Estimates for ideal, clean interfaces

trigonal Ba₃MgNb₂O₉(011̄1)/monoclinic ZrSe₃(001) interface | ML-predicted r2SCAN+rVV10 | work of interfacial separation 0.49 J m-2
CuZn(110) on a V-terminated 211 MAX-structured V₂AlC(0001) substrate | ML-predicted r2SCAN+rVV10 (remark: this method has passed no lab check, and failed one on pairs that react) | work of separation (WoS) 4.09 J m-2
cubic YNi₂(100)/rhombohedral Ni₃C(112̄3) interface | ML-predicted r2SCAN+rVV10 | work of interfacial separation 4.04 J m-2
cubic Rh(110)/tetragonal TiSb₂(101) interface | ML-predicted r2SCAN+rVV10 | work of interfacial separation 3.84 J m-2
orthorhombic ScGe₂(010)/cubic YB₁₂(111) interface | ML-predicted r2SCAN+rVV10 | work of interfacial separation 3.56 J m-2
hexagonal Hf₃Al₃C₅(0001)/cubic Na(111) interface | ML-predicted r2SCAN+rVV10 | work of interfacial separation 1.21 J m-2
tetragonal Pd₄S(001)/cubic TlCl(100) interface | ML-predicted r2SCAN+rVV10 (remark: this method failed a lab check: work of separation) | work of interfacial separation 1.07 J m-2
cubic VRh₃(100)/tetragonal V₃B₂(100) interface | ML-predicted r2SCAN+rVV10 | work of interfacial separation 5.74 J m-2
tetragonal RuO₂(100)/cubic CdF₂(111) interface | ML-predicted r2SCAN+rVV10 (remark: this method failed a lab check: work of separation) | work of interfacial separation 0.95 J m-2
cubic RuAl(100)/cubic YPt₂(110) interface | ML-predicted r2SCAN+rVV10 | work of interfacial separation 3.82 J m-2
cubic AcH₂(110)/orthorhombic Sr₂GeSe₄(010) interface | ML-predicted r2SCAN+rVV10 (remark: this method failed a lab check: work of separation) | work of interfacial separation 1.7 J m-2
rhombohedral RbDyO₂(101̄4)/cubic TaRuSb(110) interface | ML-predicted r2SCAN+rVV10 | work of interfacial separation 1.29 J m-2
hexagonal Ho(0001)/rhombohedral CrBr₃(0001) interface | ML-predicted r2SCAN+rVV10 (remark: this method failed a lab check: work of separation) | work of interfacial separation 1.34 J m-2
hexagonal LaGa₂(101̄2)/orthorhombic Pd₇Se₄(010) interface | ML-predicted r2SCAN+rVV10 | work of interfacial separation 2.76 J m-2
trigonal SrZn₂P₂(0001)/trigonal SrMg₂N₂(0001) interface | ML-predicted r2SCAN+rVV10 | work of interfacial separation 1.15 J m-2
rhombohedral PtCoO₂(0001)/hexagonal Sr(101̄1) interface | ML-predicted r2SCAN+rVV10 | work of interfacial separation 4.61 J m-2
P63/mmc Cr2AlC(0001) on Fm-3m Pb(111) | ML-predicted r2SCAN+rVV10 | work of interfacial separation 2.83 J m-2
cubic LiZnP(110)/tetragonal PbTiO₃(210) interface | ML-predicted r2SCAN+rVV10 | work of interfacial separation 1.13 J m-2
tetragonal WSi₂(101)/cubic Cu(100) interface | ML-predicted r2SCAN+rVV10 | work of interfacial separation 3.26 J m-2
hexagonal ZrB₂(101̄1)/rhombohedral RbTmO₂(0001) interface | ML-predicted r2SCAN+rVV10 (remark: this method failed a lab check: work of separation) | work of interfacial separation 0.43 J m-2
hexagonal HfB₂(101̄1)/orthorhombic YGe₃(001) interface | ML-predicted r2SCAN+rVV10 | work of interfacial separation 2.41 J m-2
Fe(110) on a rock salt-structured HfN(001) substrate | ML-predicted r2SCAN+rVV10 (remark: this method has passed no lab check, and failed one on pairs that react) | work of separation (WoS) 3.14 J m-2
hexagonal Ti₂GaN(0001)/orthorhombic PdSi(111) interface | ML-predicted r2SCAN+rVV10 | work of interfacial separation 4.4 J m-2
tetragonal In(110)/tetragonal SnO₂(110) interface | ML-predicted r2SCAN+rVV10 (remark: this method failed a lab check: work of separation) | work of interfacial separation 1.27 J m-2